A fitted model's guesses for possibly hypothetical materials (not simulated directly):

ML-r2SCAN+rVV10 run on amorphous Si26.5Ca10.4B6.5O23.2N33.4 (remark: a learned potential made the glass) finished: formation energy = -1.89 eV/atom
ML-r2SCAN+rVV10 run on amorphous C60Nb29Y11 oxynitride with 5% N (remark: a learned potential made the glass) finished: formation energy = -2.46 eV/atom
ML-r2SCAN+rVV10 run on amorphous titanium tantalum niobium oxide (Ti0.49Ta0.44Nb0.07O2.255) (remark: a learned potential made the glass) finished: formation energy = -3.13 eV/atom
ML-r2SCAN+rVV10 run on amorphous Al83P14Ag3 oxide (remark: a learned potential made the glass) finished: formation energy = -3.05 eV/atom
ML-r2SCAN+rVV10 run on amorphous germanium zinc oxide (Ge0.72Zn0.28O1.72) (remark: a learned potential made the glass) finished: formation energy = -1.69 eV/atom
ML-r2SCAN+rVV10 run on amorphous W-Se-Sb (18 at.% Se and 7 at.% Sb, balance W) (remark: a learned potential made the glass) finished: formation energy = 0.28 eV/atom
ML-r2SCAN+rVV10 run on amorphous Al30.3Hf12.4O31.5N25.8 (remark: a learned potential made the glass) finished: formation energy = -2.45 eV/atom
ML-r²SCAN run on amorphous Ti-Si-Zr-Ta (19 at.% Si, 14 at.% Zr and 5 at.% Ta, balance Ti) (remark: a learned potential made the glass) finished: formation energy = -0.24 eV/atom
ML-r2SCAN+rVV10 run on amorphous Zn76Ge19In5 oxide (remark: a learned potential made the glass) finished: formation energy = -1.62 eV/atom
ML-r2SCAN+rVV10 run on amorphous Hf56Ni23Al21 oxide (remark: a learned potential made the glass) finished: formation energy = -3.32 eV/atom
ML-r2SCAN+rVV10 run on amorphous Se-Ge-Sn (20 at.% Ge and 11 at.% Sn, balance Se) (remark: a learned potential made the glass) finished: formation energy = -0.19 eV/atom
ML-r2SCAN+rVV10 run on amorphous Ti75Si12H13 oxide (remark: a learned potential made the glass) finished: formation energy = -3.12 eV/atom
ML-r²SCAN run on amorphous Fe-Ni-Y-B (19 at.% Ni, 18 at.% Y and 7 at.% B, balance Fe) (remark: a learned potential made the glass) finished: formation energy = 0.02 eV/atom
ML-r2SCAN+rVV10 run on amorphous aluminum zirconium hafnium oxide (Al0.73Zr0.24Hf0.03O1.635) (remark: a learned potential made the glass) finished: formation energy = -3.36 eV/atom
ML-r2SCAN+rVV10 run on amorphous Ti68Ta17Zr8Al7 oxide (remark: a learned potential made the glass) finished: formation energy = -3.27 eV/atom
ML-r2SCAN+rVV10 run on amorphous Si30.2B10.6O24.9N34.3 (remark: a learned potential made the glass) finished: formation energy = -1.69 eV/atom